Machine-learning estimates, not calculations

According to ML-estimated r2SCAN, He migration by the interstitial mechanism in Rh in Fm-3m (fcc) has a migration barrier of 0.4 eV.